| compound | symmetry | system | functional | result |
|---|---|---|---|---|
| Y4N2O3 | C2/m | calculated at 300 K | ML-r2SCAN meta-GGA | isotopically pure κph 14 W/mK |
| KTiAg4B3S9 | I-42m | - | ML-r2SCAN meta-GGA | lattice contribution to the thermal conductivity at 300 K (directional average, single isotope per element, r2SCAN + BTE) 0.5 W/mK |
| BeZn3Se4 | P-43m | - | ML-r2SCAN meta-GGA | lattice contribution to the thermal conductivity at 300 K (directional average, single isotope per element, r2SCAN + BTE) 17 W/mK |
| GaF3 (gallium fluoride) | P4/nmm | - | ML-r2SCAN meta-GGA | lattice contribution to the thermal conductivity at 300 K (directional average, single isotope per element, r2SCAN + BTE) 3 W/mK |
| ordered Ba0.5Sr0.5S2O4 | Cmmm | temperature: 300 | ML-r2SCAN meta-GGA | lattice contribution to the thermal conductivity at 300 K (directional average, single isotope per element, r2SCAN + BTE) 1.9 W/mK |
| CaAlSiBiO6 | P-1 | temperature: 300 | ML-r2SCAN meta-GGA | lattice contribution to the thermal conductivity at 300 K (directional average, single isotope per element, r2SCAN + BTE) 3.0 W/mK |
| Zn2MgSnTe4 | I-42m | - | ML-r2SCAN meta-GGA | lattice contribution to the thermal conductivity at 300 K (directional average, single isotope per element, r2SCAN + BTE) 2.9 W/mK |
| ReBr4 (rhenium tetrabromide) | P2/c | calculated at 300 K | ML-r2SCAN+rVV10 | isotopically pure κph 0.9 W/mK |
| Hg5Al2Te8 | I-4m2 | calculated at 300 K | ML-r2SCAN meta-GGA | isotopically pure κph 0.5 W/mK |
| HfTaSnO6 | P4_2nm | calculated at 300 K | ML-r2SCAN+U | isotopically pure κph 6 W/mK |
| RaAg2SnS4 | P3_121 | temperature: 300 | ML-r2SCAN+rVV10 | lattice contribution to the thermal conductivity at 300 K (directional average, single isotope per element, r2SCAN + BTE) 0.5 W/mK |
| PtSnO4 | C2/m | calculated at 300 K | ML-r2SCAN+rVV10 | isotopically pure κph 50 W/mK |
| TaAsO4 | C2/m | - | ML-r2SCAN meta-GGA | lattice contribution to the thermal conductivity at 300 K (directional average, single isotope per element, r2SCAN + BTE) 4 W/mK |
| La3CdAlS7 | P63 | at 300 K | ML-r2SCAN meta-GGA | isotopically pure κph 1.5 W/mK |
| La2YMg3O9 | Pc | calculated at 300 K | ML-r2SCAN meta-GGA | isotopically pure κph 2.8 W/mK |
| ordered K4.5Rb1.5UO6 | R-3c | - | ML-r2SCAN meta-GGA | lattice contribution to the thermal conductivity at 300 K (directional average, single isotope per element, r2SCAN + BTE) 1.2 W/mK |